triclinic C13H13N5O (P-1, no. 2) by ML-hybrid DFT (HSE06) → refr. index 1.70
orthorhombic CaMg16ZnCd2O20 (P212121, no. 19) by ML-r2SCANh, of the electrons alone, at long wavelengths → refr. index 1.80
monoclinic ordered Na0.5Li0.5H2 (C2, no. 5) by ML-r2SCAN and HSE06 → refr. index 1.67
cubic Ba2SrMoO6 (Fm-3m, no. 225) by ML-r2SCAN+U, of the electrons alone, at long wavelengths → refr. index 2.07
cubic Na8GeSb4 (Fd-3m, no. 227) by ML-r2SCAN and r2SCAN+rVV10 → refr. index 2.74
LaAl3B2O9 (Pna21) by ML-hybrid DFT (HSE06) → refr. index 1.79
tetragonal BaCa2F6 (I4/mmm, no. 139) by ML-DFT (r2SCAN) → refr. index 1.487
monoclinic LaY3Se6 (P21/m, no. 11) by ML-hybrid DFT (HSE06) → refr. index 2.61
orthorhombic RbBOF2 (Pnma, no. 62) by ML-DFT (r2SCAN) → refr. index 1.408
tetragonal VO(PO4) (P4/nmm, no. 129) by ML-HSE06, of the electrons alone, at long wavelengths → refr. index 1.92
orthorhombic CsRbLiPO4 (Pnma, no. 62) by ML-hybrid DFT (HSE06) → refr. index 1.579
tetragonal MgCdHg2S4 (I-42m, no. 121) by ML-DFT (r2SCAN) → refr. index 2.50